Estimates only: a machine-learned model predicted what each named method would give, and no value below is a calculation or measurement. Some random noise has been added.

We report the ML-r2SCAN relaxed work of separation (cost per unit area of detaching the film, with the impurity on the more favourable face) for a film of Sc(0001) on sinoite-type Si₂N₂O(110) with 7.9e14 zirconium atoms per square centimetre at the interface (remark: not checked against measurements) as 2.40 J m⁻².
For the work of separation of CuAu(101)/cuprite-type Cu₂O(111) with oxygen at 0.38 monolayer coverage between film and substrate (remark: not checked against measurements), ML-r2SCAN yields 0.6 J m⁻².
Note that the ML-r2SCAN relaxed separation work (lower of the values for leaving the impurity on the film or on the substrate) for the interface between In(101) and β-YF3-type YF₃(111) containing an amount of hydrogen equivalent to 1.08 ML (remark: not checked against measurements) is 0.0 J m⁻².
ML-r2SCAN relaxed interfacial work of separation for Ir(111) bonded to GeO₂(0001) (quartz type) with an amount of oxygen equivalent to 3/4 ML in between (remark: not checked against measurements): about 0.0 J m⁻².
The interfacial work of separation for Bi(0001) deposited over sulfur at a coverage of 0.86 ML on C49-type HfSi₂(111) (remark: this method has passed no lab check, and failed one on pairs that react), according to ML-r2SCAN+rVV10, is 0.3 J m⁻².
The relaxed separation work (lower of the values for leaving the impurity on the film or on the substrate) that ML-r2SCAN+rVV10 assigns to the Pt(001)/matlockite-type BiOCl(001) interface with oxygen at 1/3 monolayer coverage (remark: this method failed a lab check: a work of adhesion's change between two substrates) is 0.43 J m⁻².
The predicted work of separation after relaxation for an interface holding silicon at 9.8 atoms per nm² between Cu(001) and SiO₂(101) (α-cristobalite type) (remark: not checked against measurements), using ML-r2SCAN, is about 0.1 J m⁻².
Method: ML-r2SCAN; property: relaxed separation energy per unit area; structure: the Mg(0001)/rhombohedral oxyfluoride-type YOF(0001) stack with 4.6e14 fluorine atoms per square centimetre between the layers (remark: not checked against measurements); value: 0.6 J m⁻².
When the interface between Ni(111) and TaN(001) (rock salt type) containing sulfur impurities at 3.1e14 cm⁻² (remark: this method has passed no lab check, and failed one on pairs that react) is treated with ML-r2SCAN+rVV10, the relaxed film-substrate work of separation is 2.21 J m⁻².
Within the ML-r2SCAN+rVV10 approximation, the work of separation after relaxation for the Pb(111)-on-V-terminated 211 MAX-type V₂AlC(0001) interface carrying a sheet density of 3.2e14 chlorine atoms per cm² (remark: this method has passed no lab check, and failed one on pairs that react) takes the value 1.3 J m⁻².
